# Approximate values from a learned model for materials that may not exist (not simulated directly)

With ML-r2SCAN and r2SCAN+rVV10, we obtain for Li₃InGa₂Se₆ (#82) a static relative permittivity of 8.
Calculations on Zr₂InN (0001) (P6₃/mmc)/Ba₂ZnO₃ (001) (C2/c) with ML-r2SCAN+rVV10 with HSE06 band edges (remark: this method failed a lab check) yield an n-SBH of 0.7 eV.
With ML-r2SCAN, we obtain for TiBePb₃O₇ (#9) (at a temperature of 300 K) an isotopically pure lattice thermal conductivity of 1.2 W m⁻¹ K⁻¹.
With ML-r2SCAN with HSE06 band edges, we obtain for Tm on Ba's site in BaZr4(PO4)6 (R-3) (remark: further charges may be stable; 4f levels left out) a (0/−1) thermodynamic transition level above the valence band edge of 6.0 eV.
Calculations on a-SiO₂/(P,Nb)O_x/a-HfO₂ (P:Nb = 75:25 in the interlayer) with ML-r2SCAN (remark: a learned potential made the glass; this method failed a lab check; the HfO2 is largely crystalline) yield a threshold voltage shift of -0.47 V.
With ML-HSE06, we obtain for Ti₂Pt₂SnGe (#6) a formation energy of -1.0 eV atom⁻¹.
Calculations on amorphous Hf₂₄.₆La₁₆.₄O₂₉.₅N₂₉.₅ with ML-r2SCAN+rVV10 (remark: a learned potential made the glass) yield a formation energy E_f of -2.7 eV atom⁻¹.
With ML-r2SCAN, we obtain for amorphous SiO2/HfO2 with an oxide layer of 75% V and 25% Yb (remark: a learned potential made the glass; this method failed a lab check; the HfO2 is largely crystalline) a threshold voltage shift of -0.15 V.
Calculations on the (0001) surface of Hf3Pt2CuInSi2 (P3m1) with ML-r2SCAN yield a surface energy σ of 1.8 J m-2.
Calculations on Sr(AsF6)F (P-1) with ML-r2SCAN+rVV10 yield a B_0 of 39 GPa.
Calculations on Ba4Sr10Ge3Sb3Pd6 (Cm) with ML-r2SCAN+rVV10 yield an estimated band gap of 0.0 eV.
Calculations on V_Mg in ordered Mg₀.₅Cd₀.₅Se (#31) (at the defect's most favorable μ limit) with ML-r2SCAN+rVV10 with HSE06 band edges (remark: further charges may be stable) yield a defect formation energy with E_F halfway between the VBM and CBM of 1.7 eV.
Calculations on amorphous B₁₈Si₁₁.₇Sc₁₂.₁O₃₇.₂N₂₀.₉ with ML-r2SCAN with HSE06's shift (remark: a learned potential made the glass; this method failed a lab check) yield an estimated E_g (Tauc) of 4.6 eV.
Calculations on the CuPd (110)–FeB-structured ZrSi (210) interface with ML-r2SCAN+rVV10 (remark: this method failed a lab check) yield an interface separation energy of 3.6 J m-2.
Calculations on CdSe (110) (F4̄3m) on top of Cu₂CdGeS₄ (110) (Pmn2₁) with ML-r2SCAN+rVV10 (remark: this method failed a lab check) yield a work of separation per unit area of 0.4 J m-2.
Calculations on the (100) face of Ba₃RhIn₂ (#15) with ML-r2SCAN yield a surface energy σ of 0.4 J m-2.
Calculations on amorphous tantalum-silicon-tellurium (46 at.% Ta, 2 at.% Si and 52 at.% Te) with ML-r2SCAN with HSE06's shift (remark: a learned potential made the glass; this method failed a lab check) yield an estimated E_g (Tauc) of 1.7 eV.
With ML-r2SCANh, we obtain for Cs₄Cu₂SiGeTe₈ (#2) a static relative permittivity of 9.
With ML-r2SCAN, we obtain for CeFeSi3 (Pnma) an estimated band gap of 0.0 eV.
Calculations on Pd₂Si (101̄0) (P6̄2m)/BN (0001) (P6₃/mmc) with ML-r2SCAN+rVV10 with HSE06 band edges (remark: this method failed a lab check) yield an n-SBH of 2.8 eV.
With ML-HSE06 + spin-orbit coupling, we obtain for the Mg₀.₁₈₇₅Cd₀.₁₂₅Zn₀.₆₈₇₅O–MgZnO (Mg content 6.25%) heterointerface on a (101̄0) CdO substrate (remark: this method failed a lab check) an E_c(Mg₀.₀₆₂₅Zn₀.₉₃₇₅O) - E_c(Mg₀.₁₈₇₅Cd₀.₁₂₅Zn₀.₆₈₇₅O) of 0.1 eV.
Calculations on Ir(001) on PbWO4(001) (scheelite structure) with ML-r2SCAN+rVV10 with HSE06 band edges yield an n-SBH of 2.1 eV.
Calculations on V_N[0] in Be₃GeP₄N₁₀ (#162) (N-rich chemical potentials) with ML-r2SCAN yield an energy of formation of 2.7 eV.
Calculations on Fm-3m Ir(110) on Cc Cu2GeSe3(010) with ML-r2SCAN+rVV10 (remark: this method failed a lab check) yield a work of separation per unit area of 3.1 J m-2.